Approximate values from a learned model (not simulated directly).

1. triclinic Hf$_{11}$In$_{3}$La$_{6}$Mg$_{9}$N$_{30}$Ti$_{9}$ [#2]: ML-PBEsol bulk modulus 166 GPa
2. orthorhombic AgGa$_{3}$Sr$_{4}$ [#25]: ML-r2SCAN bulk modulus 30 GPa